Estimates from a network trained on simulations for real and hypothetical materials

Mn6Al3Ge8Pt9 (P3m1)
functional: ML-r2SCAN meta-GGA
absorption cross section per unit volume of a small sphere in water from 700 to 1350 nm: 6.65 μm²/μm³

Sc2Pd2Ag (P4/mbm)
functional: ML-r2SCAN meta-GGA
absorption cross section per unit volume of a small sphere in water from 700 to 1350 nm: 6.26 μm²/μm³

Mg4ZnIn3 (P4/mmm)
functional: ML-r2SCAN meta-GGA
absorption cross section per unit volume of a small sphere in water from 700 to 1350 nm: 1.81 μm²/μm³

Au2I (Cmcm)
functional: ML-r2SCAN+rVV10
absorption cross section per unit volume of a small sphere in water from 700 to 1350 nm: 7.75 μm²/μm³

Ca2LaPt3Si4 (P-4m2)
functional: ML-r2SCAN meta-GGA
absorption cross section per unit volume of a small sphere in water from 700 to 1350 nm: 6.60 μm²/μm³

La3Ag3Ir (Cmcm)
functional: ML-r2SCAN meta-GGA
absorption cross section per unit volume of a small sphere in water from 700 to 1350 nm: 5.82 μm²/μm³

MgRuPtSn (Pmmm)
functional: ML-r2SCAN meta-GGA
absorption cross section per unit volume of a small sphere in water from 700 to 1350 nm: 5.96 μm²/μm³

Dy6NbAl23Ga3 (P2/m)
functional: ML-r2SCAN meta-GGA
absorption cross section per unit volume of a small sphere in water from 700 to 1350 nm: 3.50 μm²/μm³